Surrogate-model predictions

With ML-predicted r2SCAN+rVV10, we obtain for P63/mmc Os(10-11) on P6/mmm MgB2(10-11) a work of separation of 4.5 J m-2.
Calculations on P63/mmc Hf(0001) on Fm-3m Ag(111) with ML-predicted r2SCAN+rVV10 yield a work of separation of 3 J m-2.
Calculations on Pd7Se2(001)/NbAu2(10-11) with ML-predicted r2SCAN+rVV10 yield a work of separation of 2.8 J m-2.
With ML-predicted r2SCAN+rVV10, we obtain for Zr5Al3C(10-10)/K2SiF6(110) (remark: this method failed a lab check: work of separation) a work of separation of 0.6 J m-2.
Calculations on Ti2O(0001)/MgAg(100) with ML-predicted r2SCAN+rVV10 yield a work of separation of 2.9 J m-2.
Calculations on Pd(110)/YIr2(110) with ML-predicted r2SCAN+rVV10 yield a work of separation of 4.8 J m-2.
With ML-predicted r2SCAN+rVV10, we obtain for ZrN(100)/RbAu(110) (remark: this method failed a lab check: work of separation) a work of separation of 0.9 J m-2.
With ML-predicted r2SCAN+rVV10, we obtain for TiSb2(101)/Ni3P(100) a work of separation of 2.5 J m-2.
Calculations on Pm-3m CoAl(100) on I-42m Ag2ZnSnS4(103) with ML-predicted r2SCAN+rVV10 (remark: this method failed a lab check: work of separation) yield a work of separation of 3.5 J m-2.
Calculations on the NiAl(110)/GeO2(0001) (quartz structure) interface with ML-predicted r2SCAN+rVV10 (remark: this method failed a lab check: a work of adhesion's change between two substrates) yield a work of separation of 0.5 J m-2.
Calculations on Pd3Sn(110)/SiO2(100) (P4_12_12) with ML-predicted r2SCAN+rVV10 (remark: this method failed a lab check: work of separation) yield a work of separation of 1.9 J m-2.
With ML-predicted r2SCAN+rVV10, we obtain for Fm-3m Pd(111) on Cmce LaOS(111) (remark: this method failed a lab check: work of separation) a work of separation of 1.4 J m-2.
With ML-predicted r2SCAN+rVV10, we obtain for cubic CsPbBr3(100)/BaSb2O6(11-20) a work of separation of 0.6 J m-2.
With ML-predicted r2SCAN+rVV10, we obtain for NdPt2(110)/Pd7Se2(001) a work of separation of 2.9 J m-2.
With ML-predicted r2SCAN+rVV10, we obtain for Pa(110)/YPt2(111) a work of separation of 4.6 J m-2.
Calculations on TbZn(100)/W2C(010) with ML-predicted r2SCAN+rVV10 yield a work of separation of 4.2 J m-2.
Calculations on Fm-3m Pt(110) on Pm-3n Nb3Sn(100) with ML-predicted r2SCAN+rVV10 yield a work of separation of 6 J m-2.
With ML-predicted r2SCAN+rVV10, we obtain for TaO2(110)/NdGa2(10-11) a work of separation of 1.8 J m-2.
Calculations on Pm-3m LaSn3(100) on I-4 ZnGa2Se4(100) with ML-predicted r2SCAN+rVV10 (remark: this method failed a lab check: work of separation) yield a work of separation of 0.9 J m-2.
With ML-predicted r2SCAN+rVV10, we obtain for F-43m TaRuSb(110) on F-43m TiPtGe(110) a work of separation of 4.6 J m-2.
With ML-predicted r2SCAN+rVV10, we obtain for Ag2F(01-11)/AgAlSe2(101) (remark: this method failed a lab check: work of separation) a work of separation of 1.5 J m-2.
Calculations on Cu3Au(110)/PbTi3O7(100) with ML-predicted r2SCAN+rVV10 (remark: this method failed a lab check: work of separation) yield a work of separation of 1 J m-2.
Calculations on Pnma Cr3C(001) on P63/mmc Sr(10-11) with ML-predicted r2SCAN+rVV10 yield a work of separation of 2.4 J m-2.
Calculations on Mo3Si(110)/Ni3Si(110) with ML-predicted r2SCAN+rVV10 yield a work of separation of 6.1 J m-2.
Calculations on Cu(110)/PbSe(111) with ML-predicted r2SCAN+rVV10 (remark: this method failed a lab check: work of separation) yield a work of separation of 1.3 J m-2.
Calculations on Cmc21 Bi2SiO5(100) on P63/mmc AgCoO2(10-10) with ML-predicted r2SCAN+rVV10 yield a work of separation of 1 J m-2.
With ML-predicted r2SCAN+rVV10, we obtain for Ba2OTe(001)/Ba2PbO4(001) a work of separation of 0.4 J m-2.
Calculations on the Pt(111)/TaN-terminated Ta2N(−12−11) (ε-Fe2N structure) interface with ML-predicted r2SCAN+rVV10 (remark: this method has passed no lab check, and failed one on pairs that react) yield a work of separation of 5 J m-2.
With ML-predicted r2SCAN+rVV10, we obtain for HfTe3(001)/Ti3AlN(100) a work of separation of 1.5 J m-2.
With ML-predicted r2SCAN+rVV10, we obtain for R-3m LaCuO2(11-20) on P63/mmc SrAgP(10-12) a work of separation of 0.9 J m-2.
With ML-predicted r2SCAN+rVV10, we obtain for Im-3m V(110) on R-3c Ba3W2O9(01-12) (remark: this method failed a lab check: work of separation) a work of separation of 1.9 J m-2.
With ML-predicted r2SCAN+rVV10, we obtain for Ca2GeO4(010)/BeSe(110) a work of separation of 1.6 J m-2.